Wherever a method is named below, the value is a machine-learned estimate of what it would give, not a calculation or measurement. Some random noise has been added.

In ML-r2SCAN, the film-substrate work of separation (including relaxation, with the impurity remaining on the surface where it is more stable) associated with Pt3Sn(111) deposited over Al impurities at 3.0e14 cm⁻² on V-ended aluminium diboride-type VB2(0001) (remark: not checked against measurements) is 4.08 J/m².
ML-HSE06 puts the total binding energy (energy released on assembling the neutral cluster from isolated neutral defects) for the SbAlV complex in germanium at 2.4 eV.
In ML-r2SCAN+rVV10, the relaxed work of adhesion associated with a layer of Mg(0001) on a substrate of Ti-ended 211 MAX-type Ti2GaC(0001) with Cl impurities at 8.8e14 cm⁻² sandwiched between them (remark: this method has passed no lab check, and failed one on pairs that react) is 0.34 J/m2.
If ML-HSE06 is used for the S-on-N substitution in the first coordination shell of Zr occupying one B site in bulk hexagonal BN, the resulting binding energy (drop in energy from two distant neutral defects to one neutral pair) is about 2.2 eV.
Based on ML-HSE06, the association energy (energy released on pairing, with all species neutral) for a complex of F on the Si sublattice and interstitial S at nearest-neighbour separation in silicon is estimated at 4.1 eV.
Modelling a substitutional Si atom in the interfacial region of Gd3Si5 (AlB2 type with ordered vacancies)/Ge(111) (remark: an idealized interface) with ML-r2SCAN, one finds that the interface segregation energy (referenced to the dopant inside the semiconductor, negative if the best interface site attracts it) is 0.0 eV.
Checked the ML-r2SCAN best-site segregation energy (interface minus semiconductor interior) for an interface between Ti3Sb and Si(001) containing interstitial Li (remark: an idealized interface) and got about -0.4 eV.
Entry for substitutional As on the Te site next to Hf at an interstitial site in zinc-blende CdTe: ML-HSE06 pair stabilization energy (energy saved by combining two neutral defects into a neutral complex) = 2.48 eV.
The bulk-to-interface segregation energy for the Se_Si substitutional defect at the interface between LaGa2 and Si(110) (remark: an idealized interface), according to ML-r2SCAN, is -2.7 eV.
We consider Mo(110) in contact with ζ-Fe2N-type W2C(111) across an interface containing O at 0.43 monolayer coverage (remark: this method has passed no lab check, and failed one on pairs that react), for which the ML-r2SCAN+rVV10 interfacial work of separation (both surfaces relaxed, impurity retained by the one that binds it more strongly) is 3.0 J/m2.
We consider a layer of Pb(111) on a substrate of Nb-ended aluminium diboride-type NbB2(0001) with 9.3e14 N atoms per square centimetre sandwiched between them (remark: this method has passed no lab check, and failed one on pairs that react), for which the ML-r2SCAN+rVV10 relaxed separation work is about 1.4 J/m².
In this work, the neutral-state binding energy for the 1NN complex of Y at a site normally held by Mo with C occupying one Se site in monolayer MoSe2 at the ML-HSE06 level is 1.2 eV.
The ML-HSE06 functional places the neutral-pair binding energy (positive when the pair is more stable than its separate neutral parts) for Ni occupying one B site as a nearest neighbour of a vacancy on the B sublattice in BN (F-43m) at 2.1 eV.
In the case of Al on the Ge sublattice at the YIr2/Ge(110) interface (remark: an idealized interface), the bulk-to-interface transfer energy (dopant energy at the best interface site minus that in the semiconductor) from ML-r2SCAN is -1.3 eV.
For the relaxed work of separation for Sn(100) on FeB-type TiSi(210) with 12.4 atoms/nm² of S between them (remark: this method has passed no lab check, and failed one on pairs that react), the ML-r2SCAN+rVV10 value is about 0.9 J/m2.
The entry for interstitial Cu at the Ir2Si/Si(111) interface (remark: an idealized interface) records the ML-r2SCAN interfacial segregation energy (energy at the preferred interface site, taking the semiconductor interior as zero) as about -1.4 eV.
